Machine-learning estimates, not calculations

Within estimated HSE06, the Fe_Sc-Cr_i complex in bixbyite Sc2O3 is found to have a binding energy, neutral complex from neutral partners of 2.24 eV.